Surrogate-model predictions

{"formula": "ZrSiO4", "sg": "I41/amd", "case": "Pt in interstitial configuration in charge state +1, zircon-type", "xc": "ML-estimated r2SCAN", "migration barrier [eV]": 0.76}
{"formula": "zinc-blende InP", "case": "In interstitial as a nearest neighbour of C substituting for P", "xc": "ML-estimated HSE06", "remark": "shallow levels aren't counted", "transition level above valence band (+2/0) [eV]": 0.84}
{"formula": "silicon", "case": "carbon atom occupying a silicon site next to a P_Si substitution", "xc": "ML-predicted HSE06", "remark": "shallow levels aren't counted", "transition level above valence band (0/-1) [eV]": 0.89}
{"formula": "wurtzite BeO", "case": "one Si atom in place of a host Be atom immediately neighbouring the B-on-Be substitution", "xc": "estimated HSE06", "remark": "shallow levels aren't counted", "CBM-referenced depth of ε(-4/-5) [eV]": 0.17}
{"formula": "α-Al2O3", "sg": "R-3c", "case": "N substituting for O and Sb at a site normally held by Al side by side", "xc": "ML-HSE06", "remark": "shallow levels aren't counted", "ε(+2/+1) referenced to the valence band edge [eV]": 1.15}
{"formula": "2H-WSe2", "case": "substitutional Mo on the W site in the first coordination shell of a single Zn atom replacing W", "xc": "estimated HSE06", "pair binding energy (Mo_W(0) + Zn_W(-3) → Mo_W–Zn_W(-3)) [eV]": -0.1}
{"formula": "ZrO2", "case": "Pd atom at an interstitial site in charge state +1, monoclinic", "xc": "ML-estimated HSE06", "migration barrier [eV]": 2.61}
{"formula": "cuprite (Cu2O)", "case": "nearest-neighbour configuration of a single Fe interstitial and a single Na atom replacing Cu", "xc": "surrogate HSE06", "remark": "shallow levels aren't counted", "+2/+1 level relative to the VBM [eV]": 0.52}
{"formula": "zinc-blende AlAs", "case": "Si_Al substitution next to a Ti_Al substitution", "xc": "surrogate HSE06", "binding energy (positive if they attract) (between neutral defects) [eV]": 0.58}
{"formula": "MgO", "sg": "Fm-3m", "case": "Zn_Mg-Cr_i pair", "xc": "surrogate HSE06", "remark": "shallow levels aren't counted", "location of ε(+2/+1) above the valence band edge [eV]": 3.14}
{"formula": "TiO2", "sg": "P42/mnm", "case": "Te migration by the interstitial mechanism, rutile, charge 0", "xc": "surrogate r2SCAN", "long-range migration barrier [eV]": 1.18}
{"formula": "wurtzite AlN", "case": "one Mn atom in place of a host Al atom directly beside a vacant N site", "xc": "ML-HSE06", "binding energy (positive if they attract) (Fermi level at the conduction band's bottom) [eV]": 0.86}
{"formula": "hafnon, HfSiO4", "case": "Cd_Hf substitutional defect as a nearest neighbour of one F atom in place of a host O atom", "xc": "ML-estimated HSE06", "binding energy for Cd_Hf(-2) + F_O(-1) → Cd_Hf–F_O(-3) [eV]": -0.17}
{"formula": "4H-SiC", "case": "substitutional palladium on the carbon sublattice beside boron in place of one carbon atom", "xc": "estimated HSE06", "neutral complex dissociation energy [eV]": 1.6}
{"formula": "ferroelectric orthorhombic HfO2", "case": "C_O-S_O pair", "xc": "ML-predicted HSE06", "remark": "shallow levels aren't counted", "position of the +6/+4 level above the VBM [eV]": 2.56}
{"formula": "YOF", "case": "Ti_int in charge state +2, rhombohedral", "xc": "estimated r2SCAN", "migration barrier [eV]": 1.93}
{"formula": "sinoite (Si2N2O)", "case": "S replacing a N atom paired with a Fe atom at an interstitial site", "xc": "ML-estimated HSE06", "binding energy when E_F lies at the conduction band's bottom [eV]": -0.05}
{"formula": "low quartz (SiO2)", "case": "extra, interstitial carbon atom beside hafnium replacing a silicon atom", "xc": "estimated HSE06", "pair binding energy (Hf_Si(0) + C_i(+2) → Hf_Si–C_i(+2)) [eV]": 0.63}
{"formula": "zinc-blende CdTe", "sg": "F-43m", "case": "single In atom replacing Cd paired with one Li atom in an interstitial position at nearest-neighbour distance", "xc": "ML-HSE06", "E_B (neutral) [eV]": -0.31}
{"formula": "rutile GeO2", "sg": "P42/mnm", "case": "La_Ge-Zr_Ge complex", "xc": "ML-estimated HSE06", "binding energy of the +2 complex [eV]": 0.24}
{"formula": "Ge-I", "case": "Al on Ge's site next to interstitial Co", "xc": "ML-predicted HSE06", "binding energy for Al_Ge(-1) + Co_i(+1) → Al_Ge–Co_i(0) [eV]": 0.5}
{"formula": "fcc Au", "case": "vacancy-assisted K on Au sites (with V_Au)", "xc": "ML-r2SCAN", "kinetic barrier to long-range diffusion [eV]": 1.49}
{"formula": "ZB GaAs", "case": "Hf_Ga-S_As complex", "xc": "estimated HSE06", "remark": "shallow levels aren't counted", "transition level above valence band (+2/0) [eV]": 1.04}
{"formula": "LaAlO3", "sg": "R-3c", "case": "interstitial Br diffusion, rhombohedral, charge +3", "xc": "ML-predicted r2SCAN", "long-range migration barrier [eV]": 1.77}
{"formula": "InGaZnO4", "sg": "P2/m", "case": "one Sr atom in place of a host Ga atom next to one P atom in place of a host Ga atom, an ordered alloy", "xc": "ML-predicted HSE06", "binding energy of the +1 complex [eV]": 1.03}
{"formula": "zinc-blende GaP", "case": "+3 state of interstitial Mo atoms", "xc": "ML-predicted HSE06", "migration enthalpy [eV]": 1.92}
{"formula": "wurtzite ZnO", "sg": "P63mc", "case": "single Al atom replacing Zn as a nearest neighbour of an extra F atom between lattice sites", "xc": "ML-HSE06", "energy lowering upon pairing, Al_Zn(+1) + F_i(0) → Al_Zn–F_i(+1) [eV]": 0.23}
{"formula": "cubic BAs", "sg": "F-43m", "case": "C on B's site next to interstitial F", "xc": "ML-estimated HSE06", "binding energy (positive if they attract) (Fermi level at the valence band's top) [eV]": 0.07}
{"formula": "wurtzite GaN", "case": "Co in interstitial configuration [+3]", "xc": "surrogate r2SCAN", "diffusion barrier [eV]": 1.99}
{"formula": "diamond", "case": "O-on-C substitution next to a single Se atom replacing C", "xc": "surrogate HSE06", "remark": "shallow levels aren't counted", "(+2/+1) level measured from the valence band maximum [eV]": 1.24}
{"formula": "h-BN", "case": "C_B-In_B pair", "xc": "ML-predicted HSE06", "binding energy associated with C_B(0) + In_B(-1) → C_B–In_B(-1) [eV]": 1.14}
{"formula": "Sc2O3", "sg": "Ia-3", "case": "diffusing B interstitials in charge state -1, bixbyite", "xc": "estimated HSE06", "migration enthalpy [eV]": 1.83}